Estimated by a model fitted to DFT

compound & functional & remark & work of separation [J m⁻²] \\
\hline
ScAuSn (100) (F$\bar{4}$3m) with a Nb$_4$O$_5$ (100) (P4$_2$/nmc) overlayer & ML-r²SCAN+rVV10 & this method failed a lab check: work of separation & 2.35 \\
Sr (111) in contact with B-terminated ReB$_2$ (0001) & ML-r²SCAN+rVV10 & this method has passed no lab check, and failed one on pairs that react & 2.35 \\
Pt$_2$Si (101) (I4/mmm) with an YB$_4$ (110) (P4/mbm) overlayer & ML-r²SCAN+rVV10 & - & 3.22 \\
Fm-3m Ca(100) on P63mc ZnS(0001)A [4H polytype] & ML-r²SCAN+rVV10 & this method failed a lab check: work of separation & 1.83 \\
P63/mmc TiSe(10-10) on P-62m Pt2Ge(10-11) & ML-r²SCAN+rVV10 & - & 2.08 \\
K (110) in contact with MoN (10$\bar{1}$1) & ML-r²SCAN+rVV10 & this method has passed no lab check, and failed one on pairs that react & 1.09 \\
RbBr (110) (Fm$\bar{3}$m) with an InAs (110) (F$\bar{4}$3m) overlayer & ML-r²SCAN+rVV10 & - & 0.23 \\
I41/amd MoB(001) on Fm-3m SrTe(100) & ML-r²SCAN+rVV10 & this method failed a lab check: work of separation & 0.88 \\
CuAu (101) in contact with Nb$_2$O$_5$ (110) & ML-r²SCAN+rVV10 & this method failed a lab check: a work of adhesion's change between two substrates & 0.78 \\
I4/mcm TiSb2(110) on P6422 TaSi2(0001) & ML-r²SCAN+rVV10 & - & 2.4 \\
TmAu (100) (Pm$\bar{3}$m) with a PtAl (100) (P2$_1$3) overlayer & ML-r²SCAN+rVV10 & - & 3.43 \\
TiO$_2$ (101) (P4$_2$/mnm) with a ZrB$_2$ (10$\bar{1}$1) (P6/mmm) overlayer & ML-r²SCAN+rVV10 & this method failed a lab check: work of separation & 2.35 \\
TaIrTe$_4$ (001) (Pmn2$_1$) with a NdGa$_2$ (0001) (P6/mmm) overlayer & ML-r²SCAN+rVV10 & - & 1.52 \\
Ag (001) in contact with MoB (112) & ML-r²SCAN+rVV10 & this method has passed no lab check, and failed one on pairs that react & 2.32 \\
Zr$_3$O (0001) (R$\bar{3}$c) with an YH$_2$ (111) (Fm$\bar{3}$m) overlayer & ML-r²SCAN+rVV10 & - & 2.11 \\
La$_2$Zr$_2$O$_7$ (110) (Fd$\bar{3}$m) with a Ga$_2$AsP (112) (P$\bar{4}$m2) [zincblende (110)] overlayer & ML-r²SCAN+rVV10 & - & 0.9 \\
Ti$_3$AlC$_2$ (0001) (P6$_3$/mmc) with a LaMg$_3$ (111) (Fm$\bar{3}$m) overlayer & ML-r²SCAN+rVV10 & - & 2.62 \\
ZnS (110) (F$\bar{4}$3m) with a K$_2$Se (110) (Fm$\bar{3}$m) overlayer & ML-r²SCAN+rVV10 & - & 0.67 \\
Mo$_2$N (100) (I4$_1$/amd) with a ZrH$_2$ (101) (I4/mmm) overlayer & ML-r²SCAN+rVV10 & - & 2.89 \\
Na$_3$AgO$_2$ (001) (Ibam) with a NiWO$_4$ (120) (P2/c) overlayer & ML-r²SCAN+rVV10 & - & 0.9 \\
Pnma CaZrO3(100) on F-43m CdS(100) & ML-r²SCAN+rVV10 & - & 0.72 \\
CdP$_2$ (100) (Pna2$_1$) with a Ti$_2$O (0001) (P$\bar{3}$m1) overlayer & ML-r²SCAN+rVV10 & this method failed a lab check: work of separation & 2.17 \\
Co$_2$FeSi (111) (Fm$\bar{3}$m) with an YNi$_2$ (100) (Fd$\bar{3}$m) overlayer & ML-r²SCAN+rVV10 & - & 4.22 \\
TbPO$_4$ (100) (I4$_1$/amd) with a Nb$_2$GaC (10$\bar{1}$0) (P6$_3$/mmc) overlayer & ML-r²SCAN+rVV10 & this method failed a lab check: work of separation & 0.82 \\
Sr (111) in contact with NbSi$_2$ (0001) & ML-r²SCAN+rVV10 & this method has passed no lab check, and failed one on pairs that react & 1.86 \\
Cd(0001) on LaInO3(100) (orthorhombic perovskite structure) & ML-r²SCAN+rVV10 & this method failed a lab check: a work of adhesion's change between two substrates & 0.75 \\
Sr$_3$Sn$_2$O$_7$ (100) (Cmcm) with a Sr$_2$In$_2$O$_5$ (100) (Ima2) overlayer & ML-r²SCAN+rVV10 & - & 1.24 \\
Co (0001) in contact with Nb-terminated Nb$_2$AlC (0001) & ML-r²SCAN+rVV10 & this method has passed no lab check, and failed one on pairs that react & 5.21 \\
LaPt$_2$ (111) (Fd$\bar{3}$m) with a Hf$_2$Ge (112) (I4/mcm) overlayer & ML-r²SCAN+rVV10 & - & 3.68 \\
AcH$_2$ (111) (Fm$\bar{3}$m) with a ZrTe$_2$ (0001) (P$\bar{3}$m1) overlayer & ML-r²SCAN+rVV10 & - & 1.51 \\
Pd (111) in contact with N-terminated tungsten carbide-structured TaN (10$\bar{1}$2) & ML-r²SCAN+rVV10 & this method has passed no lab check, and failed one on pairs that react & 2.41 \\
P4/mbm Ta3B2(100) on Fm-3m CeO2(110) & ML-r²SCAN+rVV10 & this method failed a lab check: work of separation & 2.71 \\